These calculated values have been blurred a little, so none is exact

We ran approximate HSE06 on diffusing Cu interstitials carrying total charge +1 in β-Ga2O3 and found that its long-range migration barrier (along [0 1 0]) is 0.17 eV.

When the -1 state of diffusing H interstitials in BN (space group F-43m) (zinc-blende) is calculated with approximate r2SCAN, the migration barrier (in all three dimensions) is 1.67 eV.

When the +1 state of Fe in interstitial configuration in GaSb (zinc-blende, unpaired electrons: 3) is calculated with approximate r2SCAN (remark: The search reached its limit of time before it had tried every likely hop, so a lower path is likelier than usual; The lowest form's or the saddle's largest moves, in the smaller cell and then in HSE06, add up to over 0.8 Å, so HSE06's value is less sure), the energy barrier for diffusion (excluding formation) (in all three dimensions) is 0.3 eV.

We ran approximate r2SCAN on S migration by the interstitial mechanism in BAs (space group F-43m) (zinc-blende, charge 0) and found that its migration barrier (in all three dimensions) is 1.33 eV.

We ran approximate r2SCAN on the H interstitial, q = -1 in WS2 (space group P63/mmc) (bulk 2H) (remark: r2SCAN's barrier changed by -0.10 eV from the smaller supercell to the larger, so it may not be converged in the cell's size) and found that its migration energy (within the (0 0 1) plane) is 0.08 eV.

When Ge on Sc moving with a neighbouring V_Sc in the -2 charge state in bixbyite Sc2O3 is calculated with approximate HSE06, the energy barrier for diffusion (excluding formation) (in all three dimensions) is 2.54 eV.

When the +1 state of In on interstitial sites in bulk 2H-MoS2 is calculated with approximate r2SCAN (remark: r2SCAN's barrier changed by -0.25 eV from the smaller supercell to the larger, so it may not be converged in the cell's size), the migration enthalpy (within the (0 0 1) plane) is 1.71 eV.

We ran approximate r2SCAN on substitutional Pd on the Ni sublattice diffusing with a Ni vacancy in NiSi2 (fluorite-type) (remark: In r2SCAN the search met a form with two or more host atoms on other elements' sites, 2.0 eV under the path's top) and found that its diffusion barrier (in all three dimensions) is 3.13 eV.

We ran approximate r2SCAN on interstitial Be atoms in the +2 charge state in bixbyite Y2O3 and found that its rate-limiting migration barrier (in all three dimensions) is 2.05 eV.

We ran approximate HSE06 on mobile interstitial He [0] in LaAlO3 (space group R-3c) (rhombohedral) and found that its migration enthalpy (in all three dimensions) is 0.71 eV.

When the -1 state of Au atom at an interstitial site in SiGe (ordered zinc-blende) is calculated with approximate r2SCAN, the activation energy for migration (in all three dimensions) is 0.59 eV.

When Hf atom at an interstitial site, q = +4 in quartz-type GeO2 is calculated with approximate r2SCAN, the migration barrier (along [0 0 1]) is 0.96 eV.

When Hf migration by the vacancy mechanism in GaN (space group P63mc) (wurtzite, on Ga's site, paired with a vacancy of Ga, charge -2) is calculated with approximate HSE06, the migration barrier (within the (0 0 1) plane) is 2.83 eV.

We ran approximate HSE06 on the +2 state of the Ge interstitial in ZnS (zinc-blende) (remark: The lowest form's or the saddle's largest moves, in the smaller cell and then in HSE06, add up to over 0.8 Å, so HSE06's value is less sure) and found that its activation energy for migration (in all three dimensions) is 0.74 eV.

When the Cu interstitial in the +1 charge state in AlAs (zinc-blende) is calculated with approximate r2SCAN, the rate-limiting migration barrier (in all three dimensions) is 0.42 eV.

We ran approximate r2SCAN on S substituting O and migrating via a O vacancy with charge +2 in HfO2 (polar orthorhombic) and found that its migration barrier (along [0 0 1]) is 1.78 eV.

We ran approximate HSE06 on interstitially diffusing Ga with charge +3 in ZrSiO4 (space group I41/amd) (zircon-type) and found that its kinetic barrier to long-range diffusion (along [0 0 1]) is 0.48 eV.

When titanium migration by the interstitial mechanism in Si2N2O (space group Cmc21) (orthorhombic, charge +2, unpaired electrons: 2) is calculated with approximate r2SCAN, the activation energy for migration (along [0 0 1]) is 1.16 eV.

We ran approximate r2SCAN on In atom at an interstitial site [+1] in garnet Y3Al5O12 and found that its diffusion barrier (in all three dimensions) is 0.42 eV.